# Output of a DFT surrogate for materials that may not exist (not calculations)

Task: estimate the ML-DFT-r2SCAN result for Ti2Ga on an InP (110) substrate.
Answer: interface energy -0.1 J/m²